ML estimates for materials that may not exist (not first-principles results):

Crystal & Space group & Method & Result \\
\hline
Sr3P2O2Se6 & P-3 & ML-hybrid DFT (HSE06) & volume 26.2 Å³ per atom \\
NiSi$_{2}$ (110) (Fm-3m)/HfMo$_{2}$ (100) (Fd-3m) & - & ML-r2SCAN+rVV10 & contact potential 0.92 eV \\
VSnBaOS$_{2}$ & Imma, no. 74 & ML-DFT (r2SCAN) & volume 21.6 Å³ per atom \\
rubidium indium diselenide & P4/mbm, no. 127 & ML-r2SCAN+rVV10 & hole mass (in the ab plane) 1.23 m_e \\